Learned estimates of DFT results for possibly hypothetical materials.

## amorphous 93.6ZnO·6.4La$_2$O$_3$
ML-r2SCAN results
remark: a learned potential made the glass
static relative permittivity: 14.3

## monoclinic Fe(BrO$_3$)$_3$(0 0 1) (C2/c, #15), from the bulk band edges
ML-r2SCAN results
ionization energy: 7.96 eV

## monoclinic Sr$_2$CuGe$_2$(0 2 1) (C2/m, #12)
ML-PBEsol results
surface energy σ: 0.70 J/m^2

## α-manganese thiogallate, temperature: 300
ML-r²SCAN+rVV10 results
isotopically pure average lattice thermal conductivity at 300 K (r2SCAN, BTE): 5.9 W m⁻¹ K⁻¹

## orthorhombic MgP$_2$ (Pna2$_1$, #33), sulfur dopant on a phosphorus site (S$_\text{P}$), under the most favorable growth conditions for the defect
ML-r²SCAN with HSE06 band edges results
remark: further charges may be stable
midgap formation energy: 2.03 eV

## Ga$_{0.1875}$In$_{0.8125}$As/Ga$_{0.8125}$In$_{0.1875}$As interface grown on InP(001)
ML-HSE06 + spin-orbit coupling results
remark: this method failed a lab check
conduction-band offset (In$_{0.1875}$Ga$_{0.8125}$As minus In$_{0.8125}$Ga$_{0.1875}$As): 0.22 eV

## amorphous Ga$_{25}$Sb$_{25}$Se$_{50}$
ML-r²SCAN+D3 results
remark: a learned potential made the glass
predicted energy gap excluding band tails: 1.53 eV

## triclinic C$_9$H$_{10}$AgClN$_6$O$_4$ (P$\bar{1}$, #2)
ML-r²SCAN+rVV10 results
m$_h$*: 10.0 m_e

## tetragonal Hf$_5$V$_{14}$In$_{20}$ (P4$_2$/nmc, #137)
ML-r2SCAN results
bulk modulus B: 94 GPa

## monoclinic K$_4$Pb$_2$Hf$_5$TiO$_{18}$ (C2, #5)
ML-r2SCAN results
static dielectric constant κ: 15.5

## amorphous Ge$_{17}$As$_{52}$S$_{31}$
ML-r²SCAN+rVV10 results
remark: a learned potential made the glass
ΔE$_f$: -0.03 eV atom⁻¹

## rhombohedral CaIrF$_6$(01$\bar{1}$2) (R$\bar{3}$, #148)
ML-r2SCAN results
surface energy σ: 0.31 J/m^2

## RuGa on Si(110)
ML-r²SCAN with HSE06 band edges results
remark: this method failed a lab check
E$_c$ − E$_F$ at the interface: 0.62 eV

## amorphous Zr59Sb41 oxide
ML-r²SCAN+rVV10 results
remark: a learned potential made the glass
ΔE$_f$: -2.74 eV atom⁻¹

## ML TiS$_3$ on a NiAl (110) electrode
ML-r²SCAN+rVV10 results
W$_{ad}$ (unrelaxed): 1.10 J/m^2

## monoclinic Ag$_2$CaSiTe$_2$Se$_2$ (C2, #5), silver vacancy (V$_\text{Ag}$)
ML-r²SCAN+rVV10 with HSE06 band edges results
remark: further charges may be stable
(0/-1) thermodynamic transition level above the valence band edge: 0.06 eV

## amorphous 86.8MgO·5.8Nb$_2$O$_5$·7.4SiO$_2$
ML-r2SCAN results
remark: a learned potential made the glass
static relative permittivity: 11.7

## cubic ZrO$_2$ (111)/trigonal MgBe$_2$N$_2$ (0001)
ML-r²SCAN+rVV10 results
remark: this method failed a lab check
work per unit area to separate the interface into two free surfaces: 0.97 J/m^2

## tetragonal Th$_2$Rh$_6$In (I4mm, #107)
ML-r2SCAN results
shear modulus μ: 50 GPa

## orthorhombic Mn$_{12}$AlZn$_5$In$_5$Ga (Immm, #71)
ML-r2SCAN results
bare plasma frequency ω$_{pl}$: 3.00 eV

## monoclinic CrMn$_3$P$_4$(0 1 0) (Pm, #6)
ML-r²SCAN+rVV10 results
work function φ: 4.76 eV

## amorphous Zr20In13Se67
ML-r²SCAN+rVV10 results
remark: a learned potential made the glass
ΔE$_f$: -0.92 eV atom⁻¹

## monoclinic LiZn$_6$AlO$_8$ (P2/c, #13)
ML-r²SCAN+rVV10 results
enthalpy of formation: -1.96 eV atom⁻¹

## monoclinic ZrTe$_3$ (001) contact on rhombohedral AgScO$_2$ (11$\bar{2}$0), lattice match 4
ML-r²SCAN+rVV10 with HSE06 band edges results
remark: this method failed a lab check
E$_c$ − E$_F$ at the interface: 2.94 eV